Rough figures, taken from calculations and perturbed at random

HfZrO4 (Pc), nearest-neighbour pair of substitutional Si on the Hf site and an extra O atom between lattice sites, an ordered alloy by approximate HSE06 → binding energy (positive if they attract) (Si_Hf(0) + O_i(-2) → Si_Hf–O_i(-2)) 0.9 eV
HfO2 (Pca21), Ti on the Hf site next to a vacancy on the O site by approximate HSE06 → energy gain upon Ti_Hf(-2) + v_O(0) → Ti_Hf–v_O(-2) 0.07 eV
4H-SiC, interstitial C next to interstitial F by approximate HSE06 (remark: the host may rearrange around C_i–F_i(+3)) → stabilization energy of the pair in C_i(+2) + F_i(+1) → C_i–F_i(+3) 1.8 eV
α-Al2O3, nearest-neighbour pair of substitutional Ca on the Al site and one Cu atom in an interstitial position by approximate HSE06 → binding energy evaluated at mid-gap 0.81 eV